Estimated by a model fitted to DFT

{"formula": "Nb2AlC(0001) (P63/mmc) grown on Si(110) (Fd-3m)", "xc": "ML-r2SCAN+rVV10", "remark": "this method failed a lab check: work of separation", "W_sep [J m-2]": 4.26}
{"formula": "MgAu(111) (Pm-3m) grown on LaCuO2(11-20) (R-3m)", "xc": "ML-r2SCAN+rVV10", "remark": "this method failed a lab check: work of separation", "W_sep [J m-2]": 1.12}
{"formula": "Re(10-10) (P63/mmc) grown on Pt2Ge3(201) (Pnma)", "xc": "ML-r2SCAN+rVV10", "W_sep [J m-2]": 3.49}
{"formula": "Ta3B2(100) (P4/mbm) grown on Sn(110) (I41/amd)", "xc": "ML-r2SCAN+rVV10", "W_sep [J m-2]": 2.87}
{"formula": "Mn5Ge3(10-10) (P63/mcm) grown on CdS(11-20) (P63mc)", "xc": "ML-r2SCAN+rVV10", "remark": "this method failed a lab check: work of separation", "W_sep [J m-2]": 1.01}
{"formula": "Cu(111) (Fm-3m) grown on In2Ge2O7(010) (C2/m)", "xc": "ML-r2SCAN+rVV10", "remark": "this method failed a lab check: work of separation", "W_sep [J m-2]": 1.48}
{"formula": "TaN(10-11) (P-6m2) grown on Y2C(0001) (R-3m)", "xc": "ML-r2SCAN+rVV10", "W_sep [J m-2]": 2.55}
{"formula": "Fm-3m Rh(110) on R-3 BiI3(01-12)", "xc": "ML-r2SCAN+rVV10", "remark": "this method failed a lab check: work of separation", "W_sep [J m-2]": 1.87}
{"formula": "PtSn2(110) (Fm-3m) grown on WTe2(001) (Pmn21)", "xc": "ML-r2SCAN+rVV10", "W_sep [J m-2]": 0.38}
{"formula": "Ni3S2(10-11) (R32) grown on Cs2Se3(010) (Cmc21)", "xc": "ML-r2SCAN+rVV10", "remark": "this method failed a lab check: work of separation", "W_sep [J m-2]": 0.64}
{"formula": "Ta5B6(010) (Cmmm) grown on CoPt(001) (P4/mmm)", "xc": "ML-r2SCAN+rVV10", "W_sep [J m-2]": 5.84}
{"formula": "LaCu2(10-11) (P6/mmm) grown on Ni(110) (Fm-3m)", "xc": "ML-r2SCAN+rVV10", "W_sep [J m-2]": 3.48}
{"formula": "ScVO4(100) (I41/amd) grown on La2O3(0001) (P-3m1)", "xc": "ML-r2SCAN+rVV10", "W_sep [J m-2]": 0.92}
{"formula": "Ba3MgNb2O9(01-11) (P-3m1) grown on ZrCl2(0001) (R3m)", "xc": "ML-r2SCAN+rVV10", "W_sep [J m-2]": 0.37}
{"formula": "LuVO4(100) (I41/amd) grown on Ge4As2Te7(0001) (R-3m)", "xc": "ML-r2SCAN+rVV10", "W_sep [J m-2]": 0.33}
{"formula": "Fe(100) (Im-3m) grown on Sr2Ru3O10(10-1) (C2/m)", "xc": "ML-r2SCAN+rVV10", "W_sep [J m-2]": 3.95}
{"formula": "Tl(0001) (P63/mmc) grown on V(110) (Im-3m)", "xc": "ML-r2SCAN+rVV10", "W_sep [J m-2]": 2.17}
{"formula": "HfSi(001) (Pnma) grown on Tm(0001) (P63/mmc)", "xc": "ML-r2SCAN+rVV10", "W_sep [J m-2]": 2.86}
{"formula": "Im-3m K(110) on Cmcm Pd3S(001)", "xc": "ML-r2SCAN+rVV10", "W_sep [J m-2]": 1.54}
{"formula": "Nb3Ge(100) (Pm-3n) grown on Ag2BaSnSe4(001) (I222)", "xc": "ML-r2SCAN+rVV10", "remark": "this method failed a lab check: work of separation", "W_sep [J m-2]": 2.36}
{"formula": "Hf5Si3(10-10) (P63/mcm) grown on GaP(100) (F-43m)", "xc": "ML-r2SCAN+rVV10", "remark": "this method failed a lab check: work of separation", "W_sep [J m-2]": 3.22}
{"formula": "P-6m2 MoP(10-10) on Pnma NiGe(011)", "xc": "ML-r2SCAN+rVV10", "W_sep [J m-2]": 1.93}
{"formula": "YNi2(100) (Fd-3m) grown on Ba4As2O(001) (I4/mmm)", "xc": "ML-r2SCAN+rVV10", "remark": "this method failed a lab check: work of separation", "W_sep [J m-2]": 1.86}
{"formula": "Pnma Cr3C(011) on Fm-3m LaMg3(100)", "xc": "ML-r2SCAN+rVV10", "W_sep [J m-2]": 3.05}